Neural-network predictions (not first-principles results).

ML-DFT-r2SCAN gives Ta3Ru on amorphous SiO2 (remark: a learned potential made the glass) an unrelaxed work of separation of 2.2 J/m^2.
ML-DFT-r2SCAN gives a film of crystalline Pd₃Ir on a-HfO₂ (remark: a learned potential made the glass) an unrelaxed work of separation of 1.3 J/m^2.
ML-DFT-r2SCAN predicts that a film of Ru₃Pd on a-ZrO₂ (remark: a learned potential made the glass) has an unrelaxed work of separation of 1.7 J/m^2.
ML-DFT-r2SCAN predicts that a film of crystalline Zr₃WN₄ on a-Al₂O₃ (remark: a learned potential made the glass) has an unrelaxed work of separation of 1.2 J/m^2.
ML-DFT-r2SCAN predicts that a film of largely disordered Pb₃Zr on a-Al₂O₃, with 7 interfacial O atoms per nm² (remark: a learned potential made the glass) has an unrelaxed work of separation of 3.0 J/m^2.
ML-DFT-r2SCAN gives a film of largely disordered La₃Cr on a-ZrO₂, with 4.5 interfacial O atoms per nm² (remark: a learned potential made the glass) an unrelaxed work of separation of 4.3 J/m^2.
ML-DFT-r2SCAN gives a film of V₃Mo on a-ZrO₂ (remark: a learned potential made the glass) an unrelaxed work of separation of 3.6 J/m^2.
ML-DFT-r2SCAN predicts that a film of MoRu on a-Al₂O₃ (remark: a learned potential made the glass) has an unrelaxed work of separation of 2.1 J/m^2.
ML-DFT-r2SCAN gives Ba3Hf on amorphous SiO2 (remark: a learned potential made the glass) an unrelaxed work of separation of 3.0 J/m^2.
ML-DFT-r2SCAN predicts that a film of crystalline AlNi on a-Al₂O₃ (remark: a learned potential made the glass) has an unrelaxed work of separation of 1.7 J/m^2.
ML-DFT-r2SCAN gives a film of crystalline MoZrC₂ on a-ZrO₂ (remark: a learned potential made the glass) an unrelaxed work of separation of 2.0 J/m^2.
ML-DFT-r2SCAN gives a film of Pb₃Bi on a-HfO₂, with 4.5 interfacial O atoms per nm² (remark: a learned potential made the glass) an unrelaxed work of separation of 2.4 J/m^2.